Estimated by a model fitted to DFT

## bulk 2H-WSe2, nearest-neighbor pair of a V_W vacancy and I in place of one Se atom
ML-estimated HSE06 results
fixed-charge binding energy for I_Se(+1) + v_W(-2) → I_Se–v_W(-1): 1.54 eV

## 4H-SiC, Ni on the C site paired with a Sr_Si substitution
ML-estimated HSE06 results
fixed-charge binding energy (q = -1): 2.13 eV

## rutile SnO2, Cl atom occupying an O site next to an O vacancy
estimated HSE06 results
remark: shallow levels aren't counted
ε(+3/+1) above the valence band maximum: 2.04 eV

## HfSiO4, interstitial Pt [+1], zircon-type
ML-estimated r2SCAN results
rate-limiting migration barrier: 0.71 eV

## monoclinic HfO2, nearest-neighbour configuration of Nb substituting for Hf and the K_i defect
estimated HSE06 results
remark: shallow levels aren't counted
thermodynamic +2/+1 level above the valence band: 3.5 eV

## monoclinic ZrO2 in P21/c, complex of a single Na atom replacing Zr and a vacant O site at nearest-neighbour separation
ML-estimated HSE06 results
binding energy for Na_Zr(-3) + v_O(+2) → Na_Zr–v_O(-1): 2.13 eV

## cubic Sc2O3, Si_O-Cr_i complex
ML-predicted HSE06 results
defect-pair binding energy for Si_O(-1) + Cr_i(+1) → Si_O–Cr_i(0): 1.98 eV

## wurtzite GaN, Ba-on-Ga substitution immediately neighbouring the Ta_Ga substitutional defect
ML-estimated HSE06 results
remark: shallow levels aren't counted
+1/0 level relative to the VBM: 3.01 eV